Surrogate-model predictions

compound	functional	remark	work of separation [J/m2]
TaO$_{2}$ (100) [P4$_{2}$/mnm] with a Pt$_{2}$Si (100) [I4/mmm] overlayer	estimated r2SCAN+rVV10	-	1.09
Ta (110) [Im$\bar{3}$m] with a Co (100) [Fm$\bar{3}$m] overlayer	estimated r2SCAN+rVV10	-	5.03
Pb$_{2}$ZrTiO$_{6}$ (110) [I4mm] [perovskite (100)] with a TaSi$_{2}$ (0001) [P6$_{4}$22] overlayer	estimated r2SCAN+rVV10	this method failed a lab check: work of separation	1.77
P6/mmm NbAu2(11-20) on Pnma LaAsTe(001)	estimated r2SCAN+rVV10	this method failed a lab check: work of separation	1.94
HoTe (100) [Fm$\bar{3}$m] with a Nb$_{3}$Ge (110) [Pm$\bar{3}$n] overlayer	estimated r2SCAN+rVV10	-	2.21
CdSiAs$_{2}$ (110) [I$\bar{4}$2d] with a Ta$_{3}$AlC$_{2}$ (0001) [P6$_{3}$/mmc] overlayer	estimated r2SCAN+rVV10	this method failed a lab check: work of separation	2.92
LaPb$_{3}$ (100) [Pm$\bar{3}$m] with an In (110) [I4/mmm] overlayer	estimated r2SCAN+rVV10	-	1.19
Cmcm VB(111) on P63/mcm Y5Ge3(0001)	estimated r2SCAN+rVV10	-	2.68